# Neural-network predictions (not first-principles results)

With ML-r²SCAN with HSE06 band edges, we obtain for interstitial Sb in Na3InSb2 [P21/c] (remark: further charges may be stable) a donor level (+/0) above Ev of 0.33 eV.

With ML-r²SCAN with HSE06 band edges, we obtain for the F_O defect in trigonal ordered Mg0.125Cd0.875O [P3m1] (remark: further charges may be stable) a donor level (+/0) above Ev of 1.41 eV.

With ML-HSE, we obtain for the O_i defect in rhombohedral scandium aluminate [R-3] (remark: further charges may be stable) a donor level (+/0) above Ev of 0.93 eV.

Calculations on the Zr_La defect in orthorhombic lanthanum(III) selenide [Fddd] with ML-HSE (remark: further charges may be stable) yield a donor level (+/0) above Ev of 2.04 eV.

Calculations on the N_O defect in monoclinic dicalcium silicate [P21/c] with ML-r²SCAN with HSE06 band edges (remark: further charges may be stable) yield a donor level (+/0) above Ev of 1.57 eV.

With ML-HSE, we obtain for interstitial Ga in GaAs [P63mc] (remark: further charges may be stable) a donor level (+/0) above Ev of 1.38 eV.

With ML-r²SCAN with HSE06 band edges, we obtain for the v_O defect in tetragonal ruthenium vanadium oxide (RuVO4) [I41/amd] (remark: further charges may be stable) a donor level (+/0) above Ev of 0.99 eV.

With ML-r²SCAN+rVV10 with HSE06 band edges, we obtain for the Hf_i defect in monoclinic cesium sodium hafnium telluride (CsNaHfTe3) [C2/c] (remark: further charges may be stable) a donor level (+/0) above Ev of 1.49 eV.